Output of a DFT surrogate for real and hypothetical materials (not simulated directly):

C7H7FO (space group C2/m); ML-r²SCAN+rVV10; energy of the next conduction band above the lowest one: 0.07 eV
TbAl2O4I (space group P4/nmm); ML-DFT (r2SCAN); F_vib(600 K): -47 meV atom⁻¹
Hf2O(AsO4)2 (space group Cmce); ML-DFT (r2SCAN); estimated volume deformation potential of the band gap aV: -5.21 eV
Na3Sb3SnS8 (space group R-3m); ML-DFT (r2SCAN); h⁺ polaron eff. mass: 1.75 m0
Hg7I2F12 (space group P-43m); ML-r²SCAN and HSE06; total infrared absorption intensity: 4945 km/mol
Pd4Zn2As (space group P4/mmm); ML-DFT (r2SCAN); ε″ (interband, 1.5 eV): 23.2
ZnIn2Rh (space group Cmcm); ML-DFT (r2SCAN); T_Debye: 249 K
Ti3NbGa2C2 (space group P-3m1); ML-DFT (r2SCAN); ε″ (interband, 1 eV): 29.7
MgAs2O6 (space group P-31m); ML-r²SCAN shifted to the HSE06 gap; V-number: 57.9
Na5GeP3 (space group P21/c); ML-DFT (r2SCAN); VB1–VB2 splitting: 0.002 eV
VOI (space group P21/m); ML-DFT (r2SCAN); cohesive energy of the solid: 4.69 eV per atom
Y2Al3Sn5 (space group Ibam); ML-DFT (r2SCAN); lowest plasma frequency ωp: 2.83 eV
Ir3Mn4Al (space group Pmmm); ML-DFT (r2SCAN); C66: 133.4 GPa
CoZr2F11 (space group Ibam); ML-DFT (r2SCAN); F_vib(1000 K): -270 meV atom⁻¹
Ag2BaIF3 (space group P21/c); ML-hybrid DFT (HSE06); estimated band gap in the presence of spin-orbit coupling: 3.10 eV
monoclinic argentic oxide, temp. 300 K; ML-DFT (r2SCAN); lattice part of the thermal conductivity along c: 7.1 W/m-K
Sr2Y3BeP3F30 (space group P212121); ML-r²SCAN shifted to the HSE06 gap; V-number: 118
Ca2SnGeAs2P2 (space group Cm); ML-DFT (r2SCAN); volume per atom: 24.9 Å3/atom
NdMnGePdO6 (space group P-4m2); ML-r²SCAN+U shifted to the HSE06 gap; photon energy at which the direct absorption coefficient reaches 1 μm⁻¹: 2.01 eV
La3Rh2Ru2Ta4 (space group P-3m1); ML-DFT (r2SCAN); spectral reflectance R(λ) at 550 nm: 54.4 %
KHThO3 (space group Cmcm); ML-r²SCAN shifted to the HSE06 gap; index of refraction along c at a wavelength of 589 nm: 1.79
RbVI2 (space group R3); ML-r²SCAN+rVV10; VB1–VB2 splitting: 0.011 eV
Y7Bi7BO26 (space group P3); ML-DFT (r2SCAN); r²SCAN bandgap excluding SOC: 0.95 eV
Pb5Ga3F19 (space group I4cm); ML-DFT (r2SCAN); me* along c: 1.53 m0